Estimated by a model fitted to DFT

estimated r2SCAN+rVV10 gives face-centered cubic Au (110) grown on cubic MgAu (110) an interfacial work of separation of 2.38 J/m2. estimated r2SCAN+rVV10 predicts that Al3Sc(111) on ZrO2(101) (tetragonal zirconia structure) (remark: this method failed a lab check: a work of adhesion's change between two substrates) has an interfacial work of separation of 1.22 J/m2. estimated r2SCAN+rVV10 gives Sn(100) on Cu2O(111) (cuprite structure) (remark: this method failed a lab check: a work of adhesion's change between two substrates) an interfacial work of separation of 1.26 J/m2. estimated r2SCAN+rVV10 predicts that CrB-type TaB (010) grown on B2 PrHg (110) has an interfacial work of separation of 3.17 J/m2.